ML-r2SCAN gives AlNbO4 (Pnc2) a longitudinal sound velocity of 8.01 km/s.
ML-r2SCAN predicts that C1 In2 Sc2 (R-3m, no. 166) has a longitudinal sound velocity of 4.73 km/s.
ML-r2SCAN gives Au1 Mg1 Rh1 Zn1 (F-43m, no. 216) a longitudinal sound velocity of 4.05 km/s.
ML-r2SCAN predicts that Ge6 Mn6 Y1 (P6/mmm, no. 191) has a longitudinal sound velocity of 5.90 km/s.
ML-r2SCAN predicts that Bi2MnScO8 (I422) has a longitudinal sound velocity of 5.65 km/s.
ML-r²SCAN+rVV10 gives As1 Bi4 O2 P1 (P2/m, no. 10) a longitudinal sound velocity of 3.23 km/s.
ML-r2SCAN gives Au5 Pd4 Sc1 (P-1, no. 2) a longitudinal sound velocity of 3.84 km/s.
ML-r2SCAN predicts that LaRh2Sb2 (P4/nmm) has a longitudinal sound velocity of 4.34 km/s.